Approximate values from a learned model for real and hypothetical materials.

Ir$_3$La$_4$Pd (space group Pmm2) | ML-DFT (r2SCAN) | stiffness coefficient c$_{11}$ 120 GPa
Ag$_2$SeO$_4$(001) on a RbYS$_2$(10$\bar{1}$4) substrate | ML-r2SCAN+rVV10 | potential step due to the interface dipole 1.29 eV
C$_8$H$_8$Br$_2$MnN$_2$S$_2$ (space group P$\bar{1}$) | ML-r2SCAN+rVV10 | density of states effective mass of holes 12.6 mₑ
InRu$_3$V$_2$ (space group P4/mmm) | ML-DFT (r2SCAN) | electronic DOS at the Fermi energy 0.685 per eV per atom